Estimates, from a fitted model

# ML-estimated energy gap [eV]; ML-estimated heat of formation [eV/atom]
KPPbO<sub>4</sub>: 4.45, -2.23
CsFe<sub>0.97</sub>Mg<sub>0.03</sub>S<sub>2</sub>: 1.35, -1.03
LaBe<sub>3</sub>Sb<sub>3</sub>: 0.18, -0.41
Rb<sub>9</sub>LaAlSb<sub>5</sub>: 0.93, -0.65
SnCSICl: 2.45, -0.27
V3In2B3O15: 2.99, -2.34
Sr<sub>2.76</sub>Ba<sub>0.24</sub>Bi<sub>1.06</sub>N<sub>0.97</sub>O<sub>0.05</sub>: 0.86, -1.06
Hf0.87Ti1.13O4: 3.50, -3.49
La<sub>2</sub>ZnSe<sub>4</sub>: 1.99, -1.87
Mn<sub>0.2</sub>MoO<sub>12</sub>Se<sub>3</sub>Y<sub>1.8</sub>: 2.79, -2.01
LiAlHg<sub>2</sub>Te<sub>4</sub>: 1.17, -0.49
GaSn<sub>2</sub>Cl<sub>7</sub>: 3.89, -1.20
Ge<sub>4</sub>Te<sub>0.99</sub>S<sub>0.01</sub>Se<sub>3</sub> (No. 160): 0.73, -0.25
K4Hg0.9Cd0.1P2: 1.43, -0.48
GePtSe<sub>3</sub> (No. 12): 1.42, -0.39
Pd<sub>2</sub>Mo<sub>3</sub>O<sub>8</sub>: 0.96, -1.55
Na<sub>4</sub>Ni<sub>4</sub>O<sub>19</sub>: 1.37, -0.77
Tm<sub>2</sub>Te<sub>2</sub>Mo<sub>2</sub>O<sub>13</sub>: 3.35, -2.28
Cs<sub>2</sub>SeI<sub>6</sub>: 1.30, -0.77
Rb<sub>2</sub>Ga<sub>3</sub>AgSe<sub>6</sub>: 1.92, -0.93
AgB<sub>0.56</sub>In<sub>0.44</sub>Se<sub>2</sub> (No. 122): 1.98, -0.29
NbAgN2: 1.52, -0.48
CdBr: 2.69, -0.80
CaZn0.04Ni0.96Pt3O8: 1.90, -1.20
CeCsCdS3: 2.67, -1.73
Be<sub>3</sub>N<sub>1.9</sub>O<sub>0.1</sub>: 4.08, -1.33
Cs4Bi3O10: 2.24, -1.31
Nd<sub>3</sub>ReO<sub>8</sub> (No. 14): 1.86, -3.12
Ba<sub>7</sub>(GeSe<sub>3</sub>)<sub>5</sub>: 2.29, -1.44
TlBrO3: 4.24, -0.34
BaN<sub>1.6</sub>As<sub>0.4</sub>: 2.28, -0.72
LiMg0.4Ca0.6InH6: 3.23, -0.16